amorphous 26.6Al$_{2}$O$_{3}$–46.8SiO$_{2}$–26.6ZrO$_{2}$ (mol%) | ML-r2SCAN+rVV10 (remark: a learned potential made the glass) | density: 3.29 g cm⁻³
amorphous 38.5Al$_{2}$O$_{3}$–46.2HfO$_{2}$–15.4Y$_{2}$O$_{3}$ (mol%) | ML-r2SCAN+rVV10 (remark: a learned potential made the glass) | density: 5.83 g cm⁻³
amorphous 69.5La$_{2}$O$_{3}$–30.5SiO$_{2}$ (mol%) | ML-r2SCAN+rVV10 (remark: a learned potential made the glass) | density: 5.79 g cm⁻³
amorphous Sb$_{23}$Ge$_{28}$Hf$_{8}$Se$_{41}$ | ML-r2SCAN+rVV10 (remark: a learned potential made the glass) | density: 5.54 g cm⁻³
amorphous Al$_{0.42}$La$_{0.28}$Hf$_{0.21}$Zr$_{0.09}$O$_{0.757}$N$_{0.595}$ | ML-r2SCAN+rVV10 (remark: a learned potential made the glass) | density: 5.91 g cm⁻³
amorphous Sb$_{16}$Se$_{84}$ | ML-r2SCAN+rVV10 (remark: a learned potential made the glass) | density: 4.64 g cm⁻³
amorphous 80HfO$_{2}$–20GeO$_{2}$ (mol%) | ML-r2SCAN+rVV10 (remark: a learned potential made the glass) | density: 8.42 g cm⁻³
amorphous Ge$_{40}$P$_{16}$Te$_{44}$ | ML-r2SCAN+rVV10 (remark: a learned potential made the glass) | density: 5.15 g cm⁻³
amorphous Ti$_{58}$Si$_{25}$Ta$_{17}$ | ML-r2SCAN (remark: a learned potential made the glass) | density: 6.65 g cm⁻³
amorphous Hf51Y23Zr15Si11 oxynitride with 11% N | ML-r2SCAN+rVV10 (remark: a learned potential made the glass) | density: 7.27 g cm⁻³
amorphous 50.9GeO$_{2}$–18.3Al$_{2}$O$_{3}$–30.8HfO$_{2}$ (mol%) | ML-r2SCAN+rVV10 (remark: a learned potential made the glass) | density: 5.40 g cm⁻³
amorphous Pb84Sr16 oxide | ML-r2SCAN+rVV10 (remark: a learned potential made the glass) | density: 7.57 g cm⁻³
amorphous Ge$_{13}$As$_{6}$Se$_{34}$S$_{47}$ | ML-r2SCAN+rVV10 (remark: a learned potential made the glass) | density: 3.20 g cm⁻³
amorphous Hf64Nb21Ga15 oxide | ML-r2SCAN+rVV10 (remark: a learned potential made the glass) | density: 7.78 g cm⁻³
amorphous Ge$_{26}$S$_{52}$Te$_{22}$ | ML-r2SCAN+rVV10 (remark: a learned potential made the glass) | density: 3.49 g cm⁻³
amorphous Ti63Si26B11 oxide | ML-r2SCAN+rVV10 (remark: a learned potential made the glass) | density: 3.16 g cm⁻³